Formula & Space group & Method & Incompressibility [GPa] \\
\hline
rhombohedral Rh3Te & R-3m, #166 & ML-r2SCAN & 160 \\
rhombohedral Ti2Zn8SeO9 & R-3m, #166 & ML-r2SCAN & 117 \\